According to ML-r2SCAN meta-GGA, SrZnSi$_{2}$As$_{4}$ in I-4 has a magnitude of the hydrostatic piezoelectric coefficient d$_{h}$ of 0.00 pC/N.